{"compound": "amorphous Zn32In27Mg25Al16 oxide", "method": "ML-r2SCAN+rVV10", "remark": "a learned potential made the glass", "Young's modulus E [GPa]": 109}
{"compound": "amorphous Ag4Te77Se19", "method": "ML-r2SCAN+rVV10", "remark": "a learned potential made the glass", "Young's modulus E [GPa]": 20}
{"compound": "amorphous aluminum germanium oxide (Al0.78Ge0.22O1.61)", "method": "ML-r2SCAN+rVV10", "remark": "a learned potential made the glass", "Young's modulus E [GPa]": 144}
{"compound": "amorphous zirconium phosphorus silicon oxide (Zr0.78P0.13Si0.09O2.065)", "method": "ML-r2SCAN+rVV10", "remark": "a learned potential made the glass", "Young's modulus E [GPa]": 114}
{"compound": "amorphous Hf76Zr13H11 at 2.123 g/cm³", "method": "ML-r2SCAN+rVV10", "remark": "a learned potential made the glass", "Young's modulus E [GPa]": 86}
{"compound": "amorphous Hf60Ti30Te10 oxide", "method": "ML-r2SCAN+rVV10", "remark": "a learned potential made the glass", "Young's modulus E [GPa]": 126}
{"compound": "a-SiZrCaON (29.64 at.% Si, 4.53 at.% Zr, 0.7 at.% Ca, 57.32 at.% O and 7.82 at.% N)", "method": "ML-r2SCAN+rVV10", "remark": "a learned potential made the glass", "Young's modulus E [GPa]": 83}
{"compound": "amorphous Co87Si8Zr5", "method": "ML-r²SCAN", "remark": "a learned potential made the glass; the modulus is about 15% above a fully relaxed glass's", "Young's modulus E [GPa]": 157}
{"compound": "a-SiB1.636C1.909 (mass density 2.628 g cm⁻³)", "method": "ML-r2SCAN+rVV10", "remark": "a learned potential made the glass", "Young's modulus E [GPa]": 295}
{"compound": "a-Te-Ge-Ga (18 at.% Ge and 15 at.% Ga, balance Te)", "method": "ML-r2SCAN+rVV10", "remark": "a learned potential made the glass", "Young's modulus E [GPa]": 23}
{"compound": "amorphous zirconium hafnium aluminum oxide (Hf/(Zr+Hf+Al) = 0.37, Al/(Zr+Hf+Al) = 0.25)", "method": "ML-r2SCAN+rVV10", "remark": "a learned potential made the glass", "Young's modulus E [GPa]": 146}
{"compound": "a-Se-Te-Si-As (19 at.% Te, 15 at.% Si and 4 at.% As, balance Se)", "method": "ML-r2SCAN+rVV10", "remark": "a learned potential made the glass", "Young's modulus E [GPa]": 13}
{"compound": "amorphous hafnium yttrium oxide (Hf0.84Y0.16O1.92)", "method": "ML-r2SCAN+rVV10", "remark": "a learned potential made the glass", "Young's modulus E [GPa]": 145}
{"compound": "a-Te-As (6 at.% As, balance Te)", "method": "ML-r2SCAN+rVV10", "remark": "a learned potential made the glass", "Young's modulus E [GPa]": 19}
{"compound": "a-YScON (21.5 at.% Y, 19.1 at.% Sc, 56.4 at.% O and 3 at.% N)", "method": "ML-r2SCAN+rVV10", "remark": "a learned potential made the glass", "Young's modulus E [GPa]": 122}
{"compound": "amorphous tungsten silicon zirconium aluminum oxide (Si/(W+Si+Zr+Al) = 0.27, Zr/(W+Si+Zr+Al) = 0.12, Al/(W+Si+Zr+Al) = 0.11)", "method": "ML-r2SCAN+rVV10", "remark": "a learned potential made the glass", "Young's modulus E [GPa]": 45}
{"compound": "amorphous Al58Ba25W17 oxide", "method": "ML-r2SCAN+rVV10", "remark": "a learned potential made the glass", "Young's modulus E [GPa]": 65}
{"compound": "amorphous Ge37Se60Te3", "method": "ML-r2SCAN+rVV10", "remark": "a learned potential made the glass", "Young's modulus E [GPa]": 19}
{"compound": "amorphous tantalum aluminum oxide (Al/(Ta+Al) = 0.44)", "method": "ML-r2SCAN+rVV10", "remark": "a learned potential made the glass", "Young's modulus E [GPa]": 105}
{"compound": "amorphous Zr51S42Al7 oxide", "method": "ML-r2SCAN+rVV10", "remark": "a learned potential made the glass", "Young's modulus E [GPa]": 72}
{"compound": "a-BZrAlON (28.7 at.% B, 6.7 at.% Zr, 6.2 at.% Al, 43.8 at.% O and 14.6 at.% N)", "method": "ML-r2SCAN+rVV10", "remark": "a learned potential made the glass", "Young's modulus E [GPa]": 83}
{"compound": "amorphous tin gallium lutetium oxide (Ga/(Sn+Ga+Lu) = 0.15, Lu/(Sn+Ga+Lu) = 0.11)", "method": "ML-r2SCAN+rVV10", "remark": "a learned potential made the glass", "Young's modulus E [GPa]": 128}
{"compound": "a-SiZrON (29.6 at.% Si, 8.4 at.% Zr, 34.1 at.% O and 27.9 at.% N)", "method": "ML-r2SCAN+rVV10", "remark": "a learned potential made the glass", "Young's modulus E [GPa]": 139}
{"compound": "a-Te-Si-S (35 at.% Si and 25 at.% S, balance Te)", "method": "ML-r2SCAN+rVV10", "remark": "a learned potential made the glass", "Young's modulus E [GPa]": 16}